* Te2O3F3 [R-3]: ML-r²SCAN+rVV10 formation energy -1.57 eV per atom
* KTlReF6 [P-31c, #163]: ML-DFT (r2SCAN) formation energy -2.48 eV per atom
* ordered CaI1.5Br0.5 [P-3m1, #164]: ML-r²SCAN+rVV10 formation energy -1.97 eV per atom
* USc6C6 [R-3, #148]: ML-hybrid DFT (HSE06) formation energy -0.50 eV per atom